ML-r2SCAN+rVV10 gives amorphous Al46Ti39Si15 oxynitride with 22% N (remark: a learned potential made the glass) an E_form of -2.77 eV per atom.
ML-r2SCAN+rVV10 predicts that ZnCN2 (space group I-4m2) has an estimated bandgap of 3.20 eV.
ML-HSE06+SOC predicts that the Hg0.3125Mg0.6875S0.3125Se0.6875/MgS heterojunction (substrate: GaAs(001)) (remark: this method failed a lab check) has a valence band step from the second layer to the first layer of 1.31 eV.
ML-r²SCAN predicts that ZrSc2TeO8 (space group Cmmm) has a bulk modulus K of 190 GPa.
ML-r2SCAN+rVV10 gives Rb2PdBi2 (space group Cmcm) a hole mass of 1.19 mₑ.
ML-r2SCAN+rVV10 with HSE06 band edges predicts that a film of Pm-3m MgPd (110) on P-3m1 BaMg2P2 (10-11) (remark: this method failed a lab check) has an Ec − EF at the interface of 0.38 eV.
ML-r²SCAN predicts that KRb3S2 (space group Fd-3m) has an estimated bandgap of 2.53 eV.
ML-r2SCAN+rVV10 gives melt-quenched amorphous 57.5La2O3·22SiO2·20.5PbO (remark: a learned potential made the glass) an E-modulus of 69 GPa.
ML-HSE06+SOC predicts that the InxAl1−xAs (x = 0.625)/In0.0625Al0.9375As0.5625P0.4375 heterojunction (substrate: GaAs(001)) (remark: this method failed a lab check) has a conduction band step from the first layer to the second layer of 0.05 eV.
ML-HSE predicts that C6H12BO4N2Cl (space group P1) has an estimated bandgap of 6.12 eV.
ML-r2SCAN with HSE06 band edges predicts that Te-site Br in Cs2CrTe3O12 (space group R-3m) (remark: further charges may be stable) has an E(+/0) - E_VBM of 1.19 eV.
ML-r²SCAN predicts that a (02-21)-oriented Zr2TaW3 surface (space group R-3m) has a surface energy of 3.03 J/m2.